Surrogate-model predictions

Compound; Functional; Remark; W_sep [J/m²]
TaN(10-11) (P-62m)/tetragonal Fe2B(101) stack; ML-r²SCAN+rVV10; -; 3.23
rhombohedral NaInSe2(01-12)/trigonal Li2CeP2(0001) stack; ML-r²SCAN+rVV10; -; 0.38
hexagonal Ru(0001)/rhombohedral LaCuO2(01-12) stack; ML-r²SCAN+rVV10; this method failed a lab check: work of separation; 1.61
C2/m TaAs2(20-1) on I4/mmm TaNi2(001); ML-r²SCAN+rVV10; -; 3.17